Values estimated by a neural network for possibly hypothetical materials (not calculations).

ML-r2SCAN+U run on YMoO3 in C2/c, no. 15 (remark: without LO-TO splitting) finished: maximum zone-center phonon frequency (no LO-TO splitting) = 685 cm-1
ML-RPBE run on Mo4SeSO6 in P3m1, (11-20) surface finished: DFT-RPBE adsorption energy E_ads of N = -0.26 eV
ML-r2SCAN+rVV10 with HSE06 band edges run on 1L-WSi2N4 contacted by TaC(100) (remark: this method failed a lab check) finished: electron barrier height = 0.39 eV
ML-r2SCAN+rVV10 with HSE06 band edges run on monolayer GeS on Zr(0001) (remark: this method failed a lab check) finished: electron barrier height = 1.31 eV
ML-DFT-HSE06 run on Ni2SZrO6 in I4/m, no. 87 finished: high-frequency dielectric constant = 4.32
ML-r2SCAN+rVV10 run on amorphous Al76B24 oxynitride with 16% N (remark: a learned potential made the glass) finished: mass density (ρ) = 2.89 g cm⁻³
ML-r2SCAN+D4 run on Tb3RhSe6 in C2/c, no. 15 finished: rigidity modulus = 29.0 GPa
ML-DFT-HSE06 run on RaCdSiS4 in Ama2, no. 40, substitutional bromine impurity at the sulfur site (Br_S) (remark: further charges may be stable) finished: trap level E_t − E_v (1+/0) = 3.03 eV